## NbGd₃Ca₄Sb₆O₂₆ (Ima2)
ML-DFT-r2SCAN results
conduction-band density-of-states effective mass: 0.45 m₀

## Ni₂Cr₃Co₃O₁₆ (P1)
ML-r2SCAN+U results
conduction-band density-of-states effective mass: 9.1 m₀

## ordered Rb₀.₅Na₁.₅TiF₆ (P4/m)
ML-r2SCAN+rVV10 results
conduction-band density-of-states effective mass: 28 m₀

## Cd₄FrAs₃ (P4/mmm)
ML-DFT-r2SCAN results
conduction-band density-of-states effective mass: 0.157 m₀

## NaSr3OsO6 (R-3c)
ML-DFT-r2SCAN results
conduction-band density-of-states effective mass: 9.9 m₀

## NpCsH₂Cl₈ (P1̄)
ML-r2SCAN+rVV10 results
conduction-band density-of-states effective mass: 11.8 m₀

## Cu₆TiZr₇O₁₉ (Cc)
ML-DFT-r2SCAN results
conduction-band density-of-states effective mass: 7.0 m₀

## AuYb₃O₆ (P1̄)
ML-DFT-r2SCAN results
conduction-band density-of-states effective mass: 22.2 m₀